Crystal & Symmetry & System & Method & Defect formation energy [eV] \\
\hline
SrNiB & P-6m2 & neutral Ni vacancy (VNi), in the nickel-rich limit & ML-r²SCAN & 1.4 \\